Calculated results with some random noise added

[approximate HSE06] monoclinic HfO2 (P21/c), single O vacancy adjacent to Y on the Hf sublattice: fixed-charge binding energy for Y_Hf(-1) + v_O(+2) → Y_Hf–v_O(+1) = 0.85 eV
[approximate HSE06] wurtzite GaN, V_Ga-F_i complex (remark: v_Ga–F_i can rearrange into a lower defect; F_i can rearrange into a lower defect): binding energy of the pair in charge state +1 = 3.54 eV